Estimated by a model fitted to DFT

| Compound | Space group | Case | Theory | Remark | Result |
|---|---|---|---|---|---|
| zinc blende gallium monoarsenide | - | interstitial W diffusion, 1+ charge state | ML-hybrid DFT (HSE06) | - | migration barrier 1.11 eV |
| monoclinic ZrO2 | P21/c | S on O's site next to W on Zr's site | ML-predicted hybrid DFT (HSE06) | shallow levels aren't counted | (+4/+2) CTL above the VBM 1.5 eV |